Q: What does ML-r2SCAN+rVV10 with HSE06 band edges give for an yttrium antimonide (100) contact to Ba2ZnO3 (001) (remark: this method failed a lab check)?
A: The n-type Schottky barrier height is 1.1 eV.

Task: estimate the ML-r2SCAN+rVV10 with HSE06 band edges result for Pnnm CuSe2(010) on P42/nmc ZrO2(101) (remark: this method failed a lab check).
Answer: n-type Schottky barrier height 3.0 eV

Q: What does ML-r2SCAN+rVV10 with HSE06 band edges give for a tantalum phosphide (001) contact to gallium antimonide (100) (remark: this method failed a lab check)?
A: The n-type Schottky barrier height is 0.6 eV.

Q: What does ML-r2SCAN+rVV10 with HSE06 band edges give for a zirconium monosulfide (001) contact to calcium oxide (100) (remark: this method failed a lab check)?
A: The n-type Schottky barrier height is 2.9 eV.

Q: What does ML-r2SCAN+rVV10 with HSE06 band edges give for a titanium nitride (100) contact to tantalum oxynitride (111) (remark: this method failed a lab check)?
A: The n-type Schottky barrier height is 0.3 eV.

Q: What does ML-r2SCAN+rVV10 with HSE06 band edges give for a nickel nitride (0001) contact to MgO2H2 (0001) (remark: this method failed a lab check)?
A: The n-type Schottky barrier height is 4.9 eV.

Q: What does ML-r2SCAN+rVV10 with HSE06 band edges give for a ruthenium dioxide (100) contact to Cs2P3 (111), coincidence cell 2 (remark: this method failed a lab check)?
A: The n-type Schottky barrier height is 1.2 eV.

Task: estimate the ML-r2SCAN+rVV10 with HSE06 band edges result for a dititanium nitride (210) contact to Sr2PdO3 (001), coincidence cell 2 (remark: this method failed a lab check).
Answer: n-type Schottky barrier height 0.5 eV

Q: What does ML-r2SCAN+rVV10 with HSE06 band edges give for P4/mmm FeNi(001) on Pnma PbBr2(001) (remark: this method failed a lab check)?
A: The n-type Schottky barrier height is 0.6 eV.

Task: estimate the ML-r2SCAN+rVV10 with HSE06 band edges result for a ruthenium dioxide (110) contact to cubic copper(I) iodide (110) (remark: this method failed a lab check).
Answer: n-type Schottky barrier height 2.0 eV

Q: What does ML-r2SCAN+rVV10 with HSE06 band edges give for a Ta2Ni (110) contact to silver gallium selenide (101), coincidence cell 2 (remark: this method failed a lab check)?
A: The n-type Schottky barrier height is 0.3 eV.

Task: estimate the ML-r2SCAN+rVV10 with HSE06 band edges result for Pm-3m ZrRh3(110) on Pnnm InS(100) (remark: this method failed a lab check).
Answer: n-type Schottky barrier height 0.3 eV

Q: What does ML-r2SCAN+rVV10 with HSE06 band edges give for a hafnium ditelluride (0001) contact to hexagonal gallium nitride (10-10) (remark: this method failed a lab check)?
A: The n-type Schottky barrier height is 1.8 eV.

Task: estimate the ML-r2SCAN+rVV10 with HSE06 band edges result for a triiron aluminide (111) contact to molybdenum diselenide (0001) (remark: this method failed a lab check).
Answer: n-type Schottky barrier height 0.5 eV

Task: estimate the ML-r2SCAN+rVV10 with HSE06 band edges result for Ccce AuSn4(010) on F-43m ScPtSb(100) (remark: this method failed a lab check).
Answer: n-type Schottky barrier height 0.9 eV

Task: estimate the ML-r2SCAN+rVV10 with HSE06 band edges result for a palladium monosilicide (101) contact to indium monoselenide (0001) [P63/mmc] (remark: this method failed a lab check).
Answer: n-type Schottky barrier height 0.0 eV

Task: estimate the ML-r2SCAN+rVV10 with HSE06 band edges result for Fd-3m TiW(110) [bcc (110)] on Amm2 BaTiO3(100) (remark: this method failed a lab check).
Answer: n-type Schottky barrier height 0.2 eV

Q: What does ML-r2SCAN+rVV10 with HSE06 band edges give for a silver (111) contact to titanium nickel tin (110) (remark: this method failed a lab check)?
A: The n-type Schottky barrier height is 0.1 eV.

Task: estimate the ML-r2SCAN+rVV10 with HSE06 band edges result for a Hf3AlN (001) contact to BaAgSb (10-10) (remark: this method failed a lab check).
Answer: n-type Schottky barrier height 0.4 eV

Q: What does ML-r2SCAN+rVV10 with HSE06 band edges give for a niobium arsenide (001) contact to gallium phosphide (110) (remark: this method failed a lab check)?
A: The n-type Schottky barrier height is 1.4 eV.

Q: What does ML-r2SCAN+rVV10 with HSE06 band edges give for a platinum (111) contact to aluminum antimonide (110) (remark: this method failed a lab check)?
A: The n-type Schottky barrier height is 0.9 eV.

Q: What does ML-r2SCAN+rVV10 with HSE06 band edges give for a copper dialuminide (110) contact to calcium titanate (100), coincidence cell 2 (remark: this method failed a lab check)?
A: The n-type Schottky barrier height is 0.1 eV.

Task: estimate the ML-r2SCAN+rVV10 with HSE06 band edges result for a tantalum nitride (10-10) [P-6m2] contact to Cu2CdGeTe4 (001) (remark: this method failed a lab check).
Answer: n-type Schottky barrier height 0.5 eV

Task: estimate the ML-r2SCAN+rVV10 with HSE06 band edges result for P63/mmc Tm(10-11) on P-6m2 InSe(0001) (remark: this method failed a lab check; 4f levels left out).
Answer: n-type Schottky barrier height 0.8 eV

Q: What does ML-r2SCAN+rVV10 with HSE06 band edges give for a HoTl (110) contact to yttrium orthosilicate (20-1), coincidence cell 2 (remark: this method failed a lab check; 4f levels left out)?
A: The n-type Schottky barrier height is 1.5 eV.

Task: estimate the ML-r2SCAN+rVV10 with HSE06 band edges result for an iridium oxide (110) contact to silicon carbide (110) [F-43m] (remark: this method failed a lab check).
Answer: n-type Schottky barrier height 1.0 eV

Task: estimate the ML-r2SCAN+rVV10 with HSE06 band edges result for Pm-3m TiRu(110) on Fdd2 Sr3As4(110) (remark: this method failed a lab check).
Answer: n-type Schottky barrier height 0.4 eV

Q: What does ML-r2SCAN+rVV10 with HSE06 band edges give for a gold (110) contact to Na3OCl (110) (remark: this method failed a lab check)?
A: The n-type Schottky barrier height is 2.0 eV.

Task: estimate the ML-r2SCAN+rVV10 with HSE06 band edges result for Cmcm SrSn(010) on F-43m ZnS(110) (remark: this method failed a lab check).
Answer: n-type Schottky barrier height 0.9 eV

Q: What does ML-r2SCAN+rVV10 with HSE06 band edges give for a ditungsten boride (001) contact to barium hexafluorogermanate (11-20) (remark: this method failed a lab check)?
A: The n-type Schottky barrier height is 1.7 eV.

Q: What does ML-r2SCAN+rVV10 with HSE06 band edges give for a sodium (110) contact to NaInS2 (10-14) (remark: this method failed a lab check)?
A: The n-type Schottky barrier height is 0.1 eV.

Q: What does ML-r2SCAN+rVV10 with HSE06 band edges give for a silver (110) contact to barium hexafluorotitanate (10-10) (remark: this method failed a lab check)?
A: The n-type Schottky barrier height is 0.5 eV.